{"formula": "P21/m ZrTe3 (001)/Fm-3m CdO (100) stack", "xc": "ML-r²SCAN+rVV10", "remark": "this method failed a lab check", "work of separation W_sep [J/m2]": 0.51}